Learned estimates of DFT results for real and hypothetical materials (not calculations):

Al5 Ba2 Zn3 (P-4m2, no. 115) by ML-r2SCAN+rVV10 -> shear modulus 36 GPa
C3 Gd1 Ni2 (P6/mmm, no. 191) by ML-r2SCAN meta-GGA -> shear modulus 99 GPa
Bi2WO6 (C2/c) by ML-r2SCAN+U -> shear modulus 44 GPa
Co2 Hf1 Pd2 Si1 Tc16 (Pmmm, no. 47) by ML-r2SCAN meta-GGA -> shear modulus 107 GPa
Ba12 La4 Mg3 Pd4 Y1 (Cmm2, no. 35) by ML-DFT (PBEsol) -> shear modulus 8 GPa
LiNbO3 (lithium metaniobate) (Pna21, no. 33) by ML-r2SCAN meta-GGA -> shear modulus 65 GPa
Zr3IrPdAuAg3 (P-6) by ML-r2SCAN meta-GGA -> shear modulus 53 GPa
As4 Be1 Hf2 Mn1 (P2/m, no. 10) by ML-r2SCAN meta-GGA -> shear modulus 56 GPa
Ba4 Ga1 Zn2 (R-3m, no. 166) by ML-r2SCAN meta-GGA -> shear modulus 10 GPa
Ge3 Pd1 Y1 (Cmmm, no. 65) by ML-r2SCAN meta-GGA -> shear modulus 48 GPa
C14H10Br2N2 (P21/c, no. 14) by ML-r2SCAN+rVV10 -> shear modulus 5 GPa
Ag4 Y5 Zn1 (P4/mmm, no. 123) by ML-r2SCAN meta-GGA -> shear modulus 31 GPa
Ga1 Pt6 Zn5 (Immm, no. 71) by ML-r2SCAN meta-GGA -> shear modulus 72 GPa
Ge2 Ir4 Li1 Mg2 V3 (P-3m1, no. 164) by ML-r2SCAN meta-GGA -> shear modulus 86 GPa
Ni1 P1 Pt1 (Cmce, no. 64) by ML-r2SCAN meta-GGA -> shear modulus 51 GPa
La5 S4 Sb1 (Immm, no. 71) by ML-r2SCAN+rVV10 -> shear modulus 40 GPa
Re1 Sb1 (P-3m1, no. 164) by ML-r2SCAN meta-GGA -> shear modulus 22 GPa
La4C2N5 (C2/m) by ML-r2SCAN meta-GGA -> shear modulus 52 GPa
C1 Fe11 Ga6 Ge3 (I4/mmm, no. 139) by ML-r2SCAN meta-GGA -> shear modulus 61 GPa
As4 Co1 Os3 Sc1 Ta3 (R3m, no. 160) by ML-r2SCAN meta-GGA -> shear modulus 83 GPa
As4 Ca1 Te4 Zn2 Zr1 (Imm2, no. 44) by ML-r2SCAN meta-GGA -> shear modulus 21 GPa
Be1 O4 Si1 Sn1 (Pnma, no. 62) by ML-r2SCAN+U -> shear modulus 53 GPa
Nd3Au6Te2 (Im-3m) by ML-r2SCAN meta-GGA -> shear modulus 24 GPa
C3 Re4 Tc1 (P63/mmc, no. 194) by ML-r2SCAN meta-GGA -> shear modulus 249 GPa